Estimates from a network trained on simulations for possibly hypothetical materials (not calculations)

- junction between GaAsSb (Sb content 75%) and InGaAs (In content 25%) (substrate: InP(110)): ML-HSE06+SOC (remark: this method failed a lab check) barrier height for holes going from the first layer to the second layer 0.59 eV
- Al$_{3}$AsP$_{2}$ (100) surface (No. 36): ML-RPBE adsorption energy of atomic hydrogen at the GGA-RPBE level 0.81 eV
- KPbV$_{2}$F$_{15}$ (No. 4): ML-r²SCAN+U+rVV10 estimated E$_{g}$ 3.00 eV
- SrPdAs (P-6m2), (0001) surface: ML-DFT-r2SCAN work function φ 1.55 eV
- Zr$_{2}$Pd$_{3}$Au$_{2}$ (No. 12): ML-DFT-r2SCAN estimated E$_{g}$ 0.00 eV
- Ti5V25Fe18Ag12 (P-6m2): ML-DFT-r2SCAN plasma frequency ω$_{p}$ 2.03 eV
- MnPd$_{6}$Zn$_{3}$ (No. 11): ML-DFT-HSE06 estimated E$_{g}$ 0.00 eV
- junction between AlGaAs (Al content 25%) and InAlP (In content 75%) (substrate: InP(001)): ML-HSE06+SOC (remark: this method failed a lab check) barrier height for holes going from the first layer to the second layer 0.54 eV
- amorphous Ge$_{29}$Se$_{35}$Te$_{36}$: ML-DFT-r2SCAN (remark: a learned potential made the glass) ε$_{s}$ 14.8
- platinum(111) bonded to MoN-terminated molybdenum mononitride (11$\bar{2}$0): ML-r²SCAN+rVV10 (remark: this method failed a lab check) separation work 3.78 J/m²
- Sc$_{3}$Si (10$\bar{1}$3) surface (No. 194): ML-DFT-r2SCAN work function φ 3.34 eV
- Al$_{2}$GeO$_{4}$F$_{2}$ (No. 62), S on the F site: ML-DFT-HSE06 (remark: further charges may be stable) (0/-) level relative to the valence band maximum 3.86 eV
- hexagonal LiPd(10$\bar{1}$0)/monoclinic hafnium trisulfide (001) junction: ML-r²SCAN+rVV10 (remark: this method failed a lab check) ideal work of separation (W$_{sep}$) 1.42 J/m²
- AlGaF$_{6}$ (No. 225): ML-DFT-r2SCAN shear modulus of elasticity 72 GPa
- Os$_{2}$RuW$_{3}$Se$_{2}$N$_{4}$ (No. 82): ML-DFT-r2SCAN ΔH$_{f}$ -0.17 eV per atom
- amorphous P$_{7}$Te$_{70}$S$_{23}$: ML-r²SCAN+rVV10 (remark: a learned potential made the glass) formation energy per atom (E$_{form}$) 0.10 eV per atom
- RbTh$_{2}$P$_{3}$ (No. 164): ML-HSE06+D3 total (electronic + ionic) dielectric constant 21.9
- Pr3SbO7 (Amm2): ML-DFT-r2SCAN (remark: 4f levels left out) estimated E$_{g}$ 3.64 eV
- MnTiVSe$_{4}$ (No. 8), titanium–vanadium anti-site defect pair, charge: 0: ML-DFT-r2SCAN swap energy ΔE$_{swap}$ for two nearby atoms 0.37 eV
- brownmillerite barium indium oxide: ML-DFT-r2SCAN average linear thermal expansivity at T = 300 K 9.9 ppm/°C
- Ni$_{13}$Zn$_{3}$ (No. 38): ML-DFT-r2SCAN plasma frequency ω$_{p}$ 4.85 eV
- Pr$_{2}$IrCa$_{3}$ (No. 194): ML-DFT-PBEsol incompressibility 28.7 GPa
- ScAl$_{3}$N$_{4}$ (No. 8), Ge on the Al site: ML-DD-RSH-CAM (remark: further charges may be stable) (+/0) level relative to the valence band maximum 4.92 eV
- Ho$_{2}$SiAsPt$_{4}$ (No. 123): ML-DFT-r2SCAN plasma frequency ω$_{p}$ 4.09 eV